The following values are all machine-learning estimates of the named functional's results, rather than calculations or measurements. Some random noise has been added.

When the first-neighbour pair formed by Zn at a site normally held by Ga and Ti on the Ga sublattice in Ga2O3 (C2/m) is treated with estimated HSE06, the pair dissociation energy (energy needed to split the neutral pair into isolated neutral defects) is 3.70 eV.
Next is Pd(001) on delafossite-type PtCoO2(01-12) with N at 11.6 atoms per nm² where the two meet (remark: not checked against measurements), where estimated r2SCAN puts the relaxed work of separation (cost per unit area of detaching the film, with the impurity on the more favourable face) at 0.0 J/m².
With the estimated r2SCAN functional, the relaxed work of separation for the Pt(111)/rock salt-type MgO(110) boundary decorated with B impurities at 1.3e15 cm⁻² (remark: not checked against measurements) works out to 2.80 J/m2.
Q: What is the estimated HSE06 attachment energy (one extra neutral interstitial joining a neutral cluster, positive if bound) for the SbV cluster in Si after capturing the F interstitial? A: 2.45 eV.
The estimated HSE06 prediction for the defect binding energy (pair and separate parts all uncharged, positive means bound) of the 1NN complex of a single Mo vacancy with Nb occupying one Mo site in monolayer MoSe2 is about 0.9 eV.
For Cl substituting for S and Cr at an interstitial site on neighbouring sites in bulk 2H-WS2, we find the estimated HSE06 binding energy (energy released when two neutral defects form a neutral pair) to be 0.2 eV.
[estimated HSE06] The trap binding energy (last interstitial only, all species neutral, positive if trapped) for an interstitial O atom attached to a vacant site bordered by two Te in substitutional positions in silicon is 2.5 eV.
Checked the estimated HSE06 complex binding energy (sum of the two neutral formation energies minus that of the neutral pair) for the first-neighbour pair formed by substitutional Mn on the Si site and an extra Na atom between lattice sites in Si3N4 (P63/m) and got about 4.6 eV.
